Task: estimate the ML-r2SCAN+rVV10 result for monoclinic RbSbBr6 in C2/m, #12.
Answer: estimated band gap with spin-orbit coupling 0.84 eV

Q: What does ML-r2SCAN meta-GGA give for monoclinic Pt8MoFe2Ga2 in P21, #4?
A: The estimated band gap with spin-orbit coupling is 0.00 eV.

Q: What does ML-HSE06 hybrid DFT give for Ga3Bi2Te6P8 in F-43m?
A: The estimated band gap with spin-orbit coupling is 0.26 eV.

Q: What does ML-r2SCAN+rVV10 give for monoclinic In6CrTe4Se4 in C2/m, #12?
A: The estimated band gap with spin-orbit coupling is 0.01 eV.

Task: estimate the ML-r2SCAN meta-GGA result for CrPd14Al in Fdd2.
Answer: estimated band gap with spin-orbit coupling 0.00 eV

Task: estimate the ML-HSE06 hybrid DFT result for trigonal TiTmLaAc2BaO9 in P3, #143 (remark: 4f levels left out).
Answer: estimated band gap with spin-orbit coupling 4.81 eV

Task: estimate the ML-r2SCAN+rVV10 result for orthorhombic IrNi3 in Cmmm, #65.
Answer: estimated band gap with spin-orbit coupling 0.00 eV

Q: What does ML-r2SCAN meta-GGA give for tetragonal Sn2Rh4Ni2B in I4/mmm, #139?
A: The estimated band gap with spin-orbit coupling is 0.00 eV.

Q: What does ML-r2SCAN meta-GGA give for Zr5Sb3 in Pnma?
A: The estimated band gap with spin-orbit coupling is 0.00 eV.

Task: estimate the ML-r2SCAN+rVV10 result for cubic Li2Se in Fm-3m, #225.
Answer: estimated band gap with spin-orbit coupling 3.36 eV

Q: What does ML-HSE06 hybrid DFT give for CaScF5 in P4/mmm?
A: The estimated band gap with spin-orbit coupling is 8.32 eV.

Q: What does ML-r2SCAN+rVV10 give for SbI4F in I-4?
A: The estimated band gap with spin-orbit coupling is 0.51 eV.

Q: What does ML-r2SCAN+rVV10 give for rhombohedral Pa3CuCs2Br8 in R3m, #160?
A: The estimated band gap with spin-orbit coupling is 0.05 eV.

Task: estimate the ML-HSE06 hybrid DFT result for monoclinic Fr2VSeBi2 in C2/m, #12.
Answer: estimated band gap with spin-orbit coupling 0.64 eV

Q: What does ML-HSE06 hybrid DFT give for triclinic Gd4Cs2Se4SO21 in P1, #1?
A: The estimated band gap with spin-orbit coupling is 5.83 eV.

Q: What does ML-r2SCAN meta-GGA give for SrAg2Au3 in P6/mmm?
A: The estimated band gap with spin-orbit coupling is 0.00 eV.